Approximate values from a learned model for materials that may not exist

At the ML-DFT-r2SCAN level, a crystalline Pt₃Mo gate electrode on a-ZrO₂, with 4.5 interfacial O atoms per nm² (remark: a learned potential made the glass; this method failed a lab check) shows a metal gate effective work function of 5.28 eV.

According to ML-DFT-r2SCAN, largely disordered Zn on amorphous Al2O3 (remark: a learned potential made the glass; this method failed a lab check) has a metal gate effective work function of 3.96 eV.